Machine-learning estimates, not calculations

crystal	functional	remark	separation work [J/m²]
Mo (100) (Im3̄m)/Sc₂Si₂O₇ (010) (C2/m)	ML-predicted r2SCAN+rVV10	this method failed a lab check: work of separation	1.89
CoGa (110) (Pm3̄m)/TiO (001) (C2/m)	ML-predicted r2SCAN+rVV10	-	2.41
TiC (100) (Fm3̄m)/Cu₆Sn₅ (110) (C2/c)	ML-predicted r2SCAN+rVV10	-	1.75
AgCoO₂ (0001) (P6₃/mmc)/C (100) (Fd3̄m)	ML-predicted r2SCAN+rVV10	-	2.33
TaNi₃ (100) (Pmmn)/BaAu₂P₄ (001) (Fddd)	ML-predicted r2SCAN+rVV10	this method failed a lab check: work of separation	2.85
Pnma Co2Si(100) on Pm-3n V3Ge(110)	ML-predicted r2SCAN+rVV10	-	6.05
Im-3m Ta(110) on Cmcm ScSi(111)	ML-predicted r2SCAN+rVV10	-	3.58
ZrW₂ (110) (Fd3̄m)/SrN₂O₆ (110) (Pa3̄)	ML-predicted r2SCAN+rVV10	this method failed a lab check: work of separation	2.99
ErMg (100) (Pm3̄m)/Nb₄AlC₃ (0001) (P6₃/mmc)	ML-predicted r2SCAN+rVV10	-	3.07
BeO (0001)A (P6₃mc)/PbBr₂ (001) (Pnma)	ML-predicted r2SCAN+rVV10	-	0.51
Li₂Te (110) (Fm3̄m)/LaGaO₃ (001) (Pnma)	ML-predicted r2SCAN+rVV10	-	0.99
FeSn (101̄0) (P6/mmm)/GdAlO₃ (110) (Pnma)	ML-predicted r2SCAN+rVV10	this method failed a lab check: work of separation	1.16